Estimates from a network trained on simulations for known or invented materials:

Calculations on HgPd(IO3)3 (space group P-1) with ML-HSE06 yield a predicted least direct gap with spin-orbit coupling of 2.95 eV. With ML-GW (G₀W₀@r²SCAN), we obtain for In2GaP3 (space group I-4m2) a predicted least direct gap with spin-orbit coupling of 1.65 eV. With ML-HSE06, we obtain for C21H13CdNO4 (space group P-1) a predicted least direct gap with spin-orbit coupling of 3.52 eV. With ML-r²SCAN, we obtain for PuMg8Mo3H4O24 (space group P2/c) a predicted least direct gap with spin-orbit coupling of 1.22 eV. Calculations on P10H10Br2Cl4N2O2Tc (space group C2/m) with ML-HSE06 yield a predicted least direct gap with spin-orbit coupling of 2.60 eV. Calculations on Sc2Bi4SbP3O20 (space group P-1) with ML-HSE06 yield a predicted least direct gap with spin-orbit coupling of 4.23 eV. Calculations on Na2HgGeTe2S2 (space group Fmm2) with ML-r²SCAN+rVV10 yield a predicted least direct gap with spin-orbit coupling of 0.82 eV. Calculations on Na4Hg4(C2O4)3F6 (space group P-1) with ML-r²SCAN yield a predicted least direct gap with spin-orbit coupling of 2.65 eV. With ML-HSE06, we obtain for Sr2AuO2Br (space group R-3m) a predicted least direct gap with spin-orbit coupling of 3.98 eV. With ML-HSE06, we obtain for C6H16Cl4MnN2 (space group P21/m) a predicted least direct gap with spin-orbit coupling of 5.36 eV. With ML-HSE06, we obtain for Zn3TeSe2O4 (space group P21) a predicted least direct gap with spin-orbit coupling of 2.45 eV. Calculations on Tl2Al2Sb2O7 (space group P-3m1) with ML-r²SCAN yield a predicted least direct gap with spin-orbit coupling of 3.45 eV. With ML-GW (G₀W₀@r²SCAN), we obtain for Tl3Y2SbS6 (space group C2/m) a predicted least direct gap with spin-orbit coupling of 1.93 eV. Calculations on GaBiAs2S5 (space group Fm-3m) with ML-HSE06 yield a predicted least direct gap with spin-orbit coupling of 1.31 eV. With ML-HSE06, we obtain for ScNO4 (space group C2/c) a predicted least direct gap with spin-orbit coupling of 5.24 eV. Calculations on Cs3Y2Tl3Bi2I18 (space group P1) with ML-HSE06 yield a predicted least direct gap with spin-orbit coupling of 2.28 eV.